Surrogate-model predictions

{"formula": "ditungsten carbide (101)/Nb2AlC(10-10)", "xc": "estimated r2SCAN+rVV10", "separation work [J m-2]": 4.29}
{"formula": "Cmcm NbB(001) on Im-3m Ta(100)", "xc": "estimated r2SCAN+rVV10", "separation work [J m-2]": 4.8}
{"formula": "chromium dioxide (101)/tantalum triselenide (001)", "xc": "estimated r2SCAN+rVV10", "separation work [J m-2]": 0.68}
{"formula": "Fm-3m Cu(111) on I4/m Nb4N5(001)", "xc": "estimated r2SCAN+rVV10", "separation work [J m-2]": 1.83}
{"formula": "Ir3Ge7(110)/hexagonal niobium nitride (10-10)", "xc": "estimated r2SCAN+rVV10", "separation work [J m-2]": 1.61}
{"formula": "ScNi2(110)/LaPb3(110)", "xc": "estimated r2SCAN+rVV10", "separation work [J m-2]": 2.57}
{"formula": "R-3m B6O(0001) on F-43m BN(111)B", "xc": "estimated r2SCAN+rVV10", "separation work [J m-2]": 4.36}
{"formula": "lanthanum oxyfluoride (100)/copper tantalum telluride (100)", "xc": "estimated r2SCAN+rVV10", "separation work [J m-2]": 0.77}
{"formula": "Ca(111) on Co-ended CoSi(111) (FeSi structure)", "xc": "estimated r2SCAN+rVV10", "remark": "this method has passed no lab check, and failed one on pairs that react", "ideal work of separation (W_sep) [J m-2]": 2.31}
{"formula": "dicobalt silicide (100)/cesium hexachlorostannate (100)", "xc": "estimated r2SCAN+rVV10", "remark": "this method failed a lab check: work of separation", "separation work [J m-2]": 0.55}
{"formula": "interface between zirconium(0001) and hafnium carbide (001)", "xc": "estimated r2SCAN+rVV10", "remark": "this method has passed no lab check, and failed one on pairs that react", "ideal work of separation (W_sep) [J m-2]": 3.08}
{"formula": "C2/m TaAs2(20-1) on P213 PdGa(100)", "xc": "estimated r2SCAN+rVV10", "separation work [J m-2]": 1.84}